Surrogate-model predictions

| compound | functional | remark | work of separation [J/m^2] |
|---|---|---|---|
| tetragonal Cr5B3(112)/rhombohedral antimony telluride (0001) | estimated r2SCAN+rVV10 | this method failed a lab check: work of separation | 2.7 |
| P-3m1 Co2AlSi2(0001) on P42/mnm TiO2(110) | estimated r2SCAN+rVV10 | this method failed a lab check: work of separation | 1 |
| orthorhombic platinum silicide (100)/hexagonal cobalt(10-11) | estimated r2SCAN+rVV10 | - | 3.7 |
| Cmcm ZrSi(010) on R-3m RbNdS2(10-11) | estimated r2SCAN+rVV10 | this method failed a lab check: work of separation | 0.4 |
| strontium(111)/4H-structured silicon carbide (10−10) interface | estimated r2SCAN+rVV10 | this method failed its lab check | 2.2 |
| P63/mmc Sr(0001) on P-3m1 Er2O2Se(0001) | estimated r2SCAN+rVV10 | this method failed a lab check: work of separation | 1.1 |
| Pb(001) on YSi(010) (CrB structure) | estimated r2SCAN+rVV10 | this method has passed no lab check, and failed one on pairs that react | 1.3 |
| P63/mmc Co(10-10) on Fm-3m KH(100) | estimated r2SCAN+rVV10 | this method failed a lab check: work of separation | 1.5 |
| bcc potassium(110)/trigonal silica(10-10) | estimated r2SCAN+rVV10 | this method failed a lab check: work of separation | 1.9 |
| rhombohedral Bi4Se3(0001)/B2 YAg(110) | estimated r2SCAN+rVV10 | - | 2.2 |
| P63/mmc Cd(0001) on Pm-3m FeNi3(111) | estimated r2SCAN+rVV10 | - | 2.3 |
| L12 VRh3(100)/trigonal V6C5(0001) | estimated r2SCAN+rVV10 | - | 5.9 |
| cubic scandium oxide (100)/Ruddlesden-Popper Ba2ZrS4(001) | estimated r2SCAN+rVV10 | - | 0.9 |
| oP10-CrB4(101)/cubic copper niobium selenide (110) | estimated r2SCAN+rVV10 | this method failed a lab check: work of separation | 1.2 |
| orthorhombic scandium monosilicide (001)/tetragonal niobium arsenide (001) | estimated r2SCAN+rVV10 | - | 3.2 |
| P6/mmm LaZn5(11-21) on I4/mmm TiAl3(101) | estimated r2SCAN+rVV10 | - | 2.7 |